Machine-learning estimates, not calculations

Calculations on the Fe_Hf-S_O complex in monoclinic HfO2 with ML-HSE06 yield a pair binding energy (Fe_Hf(-1) + S_O(+2) → Fe_Hf–S_O(+1)) of 1.58 eV.